formula, symmetry, functional, result
C16H6O8Ti2, Pnnm, ML-r2SCAN+rVV10, estimated least direct gap 1.75 eV
Ca4YFe6Ni2, "Cmmm, #65", ML-r2SCAN, permittivity at 633 nm (ε2) 16.5